non-crystalline HfO2–In2O3–B2O3 (64.9 mol% HfO2, 18.9 mol% In2O3, 16.2 mol% B2O3) | ML-DFT-r2SCAN (remark: a learned potential made the glass) | static relative permittivity εr: 15
Er4Pt9Al24(001) [P-1] | ML-DFT-r2SCAN | surface energy γ: 1.5 J/m^2
Ag(111) on a scheelite-structured SrMoO4(001) substrate | ML-r2SCAN+rVV10 with HSE06 band edges | n-SBH: 0.9 eV
Cu2HfIn [I4/mmm] | ML-DFT-r2SCAN | enthalpy of formation: -0.2 eV atom⁻¹